Approximate values: calculated results with some random noise added.

Here the binding energy (positive if they attract) (As_Si(+1) + S_C(+2) → As_Si–S_C(+3)) for the As-S pair (As_Si–S_C) in 4H-silicon carbide is given by approximate r²SCAN as about -1.63 eV.
For the Cl-Hf pair (Cl_O–Hf_Ga) in monoclinic gallium oxide, the binding energy (positive if they attract) (Cl_O(+1) + Hf_Ga(+1) → Cl_O–Hf_Ga(+2)) expected from approximate r²SCAN is about -0.97 eV.
Entry for the Lu-Li pair (Lu_Hf–Li_i) in monoclinic hafnium oxide (remark: some electrons of Lu_Hf–Li_i(-1) may be the host's own): approximate PBE0 binding energy (positive if they attract) (Lu_Hf(-1) + Li_i(0) → Lu_Hf–Li_i(-1)) = 0.35 eV.
At the approximate HSE level, the binding energy (positive if they attract) (Fermi level at mid-gap) for the Mg-Si pair (Mg_In–Si_In) in bixbyite indium oxide (Ia-3) is 0.27 eV.
If you need the binding energy (positive if they attract) (Al_Zr(0) + W_Hf(+2) → Al_Zr–W_Hf(+2)) for the Al-W pair (Al_Zr–W_Hf) in HZO (HfZrO4) (Pc, ordered alloy), approximate r²SCAN gives 0.9 eV.
If you need the binding energy (positive if they attract) (N_O(+2) + S_O(0) → N_O–S_O(+2)) for N on O's site next to S on O's site in wurtzite ZnO (P63mc) (remark: N_O–S_O can rearrange into a lower defect), approximate HSE gives 0.81 eV.
At the approximate HSE level, the binding energy (positive if they attract) (Fermi level at mid-gap) for Al on Hf's site next to a vacancy of O in HfZrO4 (Pc, an ordered alloy) is 1.1 eV.
For the binding energy (positive if they attract) (Bi_Si(+1) + Zn_Si(-1) → Bi_Si–Zn_Si(0)) for the Bi-Zn pair (Bi_Si–Zn_Si) in diamond cubic silicon (Fd-3m), the approximate r²SCAN value is about 1.3 eV.
